Estimates for ideal, clean interfaces

- InSe(0001) (P-6m2) with a ZrCl2(0001) overlayer: ML-estimated r2SCAN+rVV10 work per unit area to separate the interface into two free surfaces 0.2 J m⁻²
- GdNbO4(110) with a ZrSe2(0001) overlayer: ML-estimated r2SCAN+rVV10 work per unit area to separate the interface into two free surfaces 0.4 J m⁻²
- Fe(110) with a HfRu(110) overlayer: ML-estimated r2SCAN+rVV10 work per unit area to separate the interface into two free surfaces 4.4 J m⁻²
- V(110)–MgB-terminated aluminium diboride-type MgB2(10−14) interface: ML-estimated r2SCAN+rVV10 (remark: this method has passed no lab check, and failed one on pairs that react) reversible work per unit area to separate the interface into two free surfaces 3.8 J m⁻²
- AlP(111)B with a Pd3Te2(110) overlayer: ML-estimated r2SCAN+rVV10 (remark: this method failed a lab check: work of separation) work per unit area to separate the interface into two free surfaces 1.7 J m⁻²
- SrMoO4(001) with a RbF(100) overlayer: ML-estimated r2SCAN+rVV10 work per unit area to separate the interface into two free surfaces 0.6 J m⁻²
- PtS2(0001) with a WB2(0001) overlayer: ML-estimated r2SCAN+rVV10 (remark: this method failed a lab check: work of separation) work per unit area to separate the interface into two free surfaces 2.8 J m⁻²
- MnSb(10-10) with a Ta3Al2C(100) overlayer: ML-estimated r2SCAN+rVV10 work per unit area to separate the interface into two free surfaces 2.5 J m⁻²